These calculated values have been blurred a little, so none is exact

According to approximate HSE06, a substitutional In impurity neighboring a substitutional P impurity (InSi–PSi) in diamond cubic silicon has a binding energy (positive if they attract) (In_Si(-1) + P_Si(+1) → In_Si–P_Si(0)) of 0.81 eV.
At the approximate HSE06 level, a Mg substitutional on Si neighboring a vanadium substitutional on Si in 4H-silicon carbide shows a binding energy (positive if they attract) (Mg_Si(-1) + vanadium_Si(+1) → Mg_Si–vanadium_Si(0)) of 0.71 eV.
According to approximate HSE06, a Fe substitutional on Ga neighboring a P substitutional on N (FeGa–PN) in hexagonal gallium(III) nitride has a binding energy (positive if they attract) (Fe_Ga(0) + P_N(+1) → Fe_Ga–P_N(+1)) of 0.97 eV.
At the approximate HSE06 level, La on Zr's site next to interstitial F in monoclinic ZrO2 (P21/c) (remark: F_i can rearrange into a lower defect) shows a binding energy (positive if they attract) (La_Zr(-1) + F_i(-1) → La_Zr–F_i(-2)) of 0.93 eV.
At the approximate HSE06 level, a Ga substitutional on Hf neighboring a missing O atom (GaHf–VO) in ordered Hf0.5Zr0.5O2 (Pc) (an ordered alloy) shows a binding energy (positive if they attract) (Ga_Hf(-1) + v_O(-2) → Ga_Hf–v_O(-3)) of 1.13 eV.
At the approximate HSE06 level, a C substitutional on N neighboring a Ti substitutional on Al (CN–TiAl) in wurtzite aluminum nitride shows a binding energy (positive if they attract) (C_N(-1) + Ti_Al(+1) → C_N–Ti_Al(0)) of 1.66 eV.
At the approximate HSE06 level, C on O's site next to Ge on Al's site in alpha-Al2O3 (R-3c) (remark: C_O–Ge_Al(-3) has rearranged away from the named sites) shows a binding energy (positive if they attract) (C_O(-2) + Ge_Al(-1) → C_O–Ge_Al(-3)) of 0.36 eV.
At the approximate HSE06 level, a F substitutional on O neighboring a Ge substitutional on La (FO–GeLa) in A-lanthanum(III) oxide shows a binding energy (positive if they attract) (F_O(+1) + Ge_La(-1) → F_O–Ge_La(0)) of 0.51 eV.
According to approximate HSE06, a missing Si atom neighboring O in an interstitial position (v_Si–O_i) in β-silicon nitride (remark: v_Si–O_i(-4) may not be converged; v_Si–O_i can rearrange into a lower defect; v_Si can rearrange into a lower defect; the host may rearrange around O_i(-2)) has a binding energy (positive if they attract) (v_Si(-2) + O_i(-2) → v_Si–O_i(-4)) of 0.48 eV.
At the approximate HSE06 level, a Mg substitutional on Ga neighboring a Mg substitutional on Ga (MgGa–MgGa) in β-gallia shows a binding energy (positive if they attract) (Fermi level at the conduction band's bottom) of -0.73 eV.
According to approximate HSE06, a La substitutional on Hf neighboring Cu in an interstitial position (La_Hf–Cu_i) in monoclinic hafnium dioxide (P21/c) has a binding energy (positive if they attract) (La_Hf(-1) + Cu_i(+2) → La_Hf–Cu_i(+1)) of 0.96 eV.
According to approximate HSE06, a Mo substitutional on In neighboring H in an interstitial position (Mo_In–H_i) in c-indium sesquioxide has a binding energy (positive if they attract) (Fermi level at mid-gap) of -1.19 eV.
According to approximate HSE06, a Sb substitutional on Si neighboring a missing Si atom (SbSi–VSi) in zinc blende Si0.5Ge0.5 (an ordered alloy) (remark: Sb_Si–v_Si(-2) can rearrange into a lower defect; Sb_Si–v_Si can rearrange into a lower defect) has a binding energy (positive if they attract) (Sb_Si(+1) + v_Si(-3) → Sb_Si–v_Si(-2)) of 1.58 eV.
At the approximate HSE06 level, a N substitutional on O neighboring a missing O atom (NO–VO) in zircon-type ZrSiO4 (remark: N_O–v_O(+4) may not be converged) shows a binding energy (positive if they attract) (N_O(+2) + v_O(+2) → N_O–v_O(+4)) of -0.87 eV.
At the approximate HSE06 level, a substitutional Bi impurity neighboring H in an interstitial position (Bi_Ge–H_i) in diamond-cubic germanium (Fd-3m) shows a binding energy (positive if they attract) (Fermi level at mid-gap) of 0.82 eV.
At the approximate HSE06 level, Mg on Si's site next to N on O's site in α-quartz SiO2 (P3221) (remark: Mg_Si–N_O(-3) may not be converged; Mg_Si–N_O can rearrange into a lower defect) shows a binding energy (positive if they attract) (Mg_Si(-2) + N_O(-1) → Mg_Si–N_O(-3)) of -2.21 eV.
At the approximate HSE06 level, N on As's site next to Te on As's site in zinc-blende GaAs (F-43m) shows a binding energy (positive if they attract) (N_As(0) + Te_As(+1) → N_As–Te_As(+1)) of 0.16 eV.
At the approximate HSE06 level, a P substitutional on Si neighboring antisite Si on the Hf sublattice (PSi–SiHf) in hafnium orthosilicate (I41/amd) shows a binding energy (positive if they attract) (P_Si(+1) + Si_Hf(0) → P_Si–Si_Hf(+1)) of 0.52 eV.